NiCoP2S6 (#71) was studied in ML-r2SCAN and r2SCAN+rVV10, where its optical dielectric constant equals 7.26.
BaMgGe2PdO8 (#9) was studied in ML-HSE, where its optical dielectric constant equals 3.92.
Within ML-r²SCAN, ZnGa2SnN4 (#87) is found to have a high-frequency dielectric constant ε∞ (r2SCAN) of 6.25.
La2TmLuO6 (#146) was studied in ML-r2SCAN+U and HSE06, where its optical dielectric constant equals 3.97.
Within ML-PBEsol+U, EuF3 (europic fluoride) (#11) is found to have an optical dielectric constant of 2.96.
HfPdSn (#216) was studied in ML-HSE, where its optical dielectric constant equals 16.7.
Na2GeS3 (#14) was studied in ML-HSE, where its optical dielectric constant equals 3.86.
CuGeAsS (#29) was studied in ML-r2SCAN and r2SCAN+rVV10, where its optical dielectric constant equals 13.3.
Within ML-r²SCAN, Sn(AsO4)F (#9) is found to have an optical dielectric constant of 3.06.
BaZrSn3SO7 (#40) was studied in ML-HSE, where its optical dielectric constant equals 4.77.
Within ML-r2SCAN and r2SCAN+rVV10, BaAl2P2 (#11) is found to have an optical dielectric constant of 9.8.
Within ML-HSE, NiMnF4 (#65) is found to have an optical dielectric constant of 2.36.